Formula & Symmetry & System & Method & Surface energy [J/m2] \\
\hline
(151)-oriented Au1 Br1 H3 surface & Cmmm & - & ML-r²SCAN+rVV10 & 0.17 \\
(10-11)-oriented Hg1 O14 Pb3 Ta4 surface & R-3m & - & ML-DFT-r2SCAN & 0.92 \\
(010)-oriented Ga1 Mg8 S12 Zn3 surface & Cm & - & ML-DFT-r2SCAN & 0.57 \\
(100)-oriented K1 O6 Sc1 Sr1 W1 surface & F-43m & - & ML-DFT-PBEsol & 1.11 \\
(001)-oriented KAsH·4H2O surface & P21/c & - & ML-r²SCAN+rVV10 & 0.25 \\
PbPd15SGa8Al7Te32 & P-4 & (120) surface & ML-DFT-r2SCAN & 0.45 \\
(10-10)-oriented Al3 Ge2 Nb3 Ni1 surface & P-62m & - & ML-DFT-r2SCAN & 1.73 \\
(0001)-oriented Co2 Mg1 Mn2 O24 P6 Sn1 surface & R3 & - & ML-r²SCAN+U & 0.84 \\
(211)-oriented Au6 Sn1 Sr2 surface & Fm-3m & - & ML-DFT-r2SCAN & 0.65 \\
(100)-oriented Bi1 In2 Li3 Te6 surface & P21 & - & ML-r²SCAN+rVV10 & 0.33 \\
(001)-oriented Mn2 Pd5 Sc1 surface & Cmmm & - & ML-DFT-r2SCAN & 1.70 \\
(10-10)-oriented ordered Na0.25Li0.75NO3 surface & R32 & - & ML-DFT-r2SCAN & 0.25 \\